Estimates, from a fitted model

# ML-estimated highest zone-center phonon frequency [cm⁻¹]; ML-estimated mean atomic volume [Å³/atom]; ML-estimated shear modulus [gigapascals]; ML-estimated bulk modulus B [GPa]; ML-estimated θ_D [K]
Sn5S5Cl | 320 25 17.4 30.1 210
LaPS4 [I4_1/amd, #141] | 580 24 18.9 45.4 269
Nd2MnFeW3O15 | 920 12.6 49.1 126 359
Sb2.9As1.1 | 180 28 24.7 42.1 218
KRbRhC2 | 1800 25 14.9 34.4 218
Ca2TaGaN4 [Pmn21] | 850 14.7 49.4 111 399
AlFeCoO4 | 730 10.0 77 188 633
intermetallic AlSnIr | 300 18.6 47.5 155 272